Machine-learning estimates, not calculations

formula & symmetry & system & method & result \\
\hline
SiGe & F-43m & Co(i) in the -1 charge state, ordered zinc-blende & ML-estimated r2SCAN & migration barrier 0.58 eV \\
o-HfO2 & Pca21 & Na on Hf's site next to interstitial H & estimated HSE06 & energy lowering upon pairing, Na_Hf(-1) + H_i(+1) → Na_Hf–H_i(0) 0.8 eV \\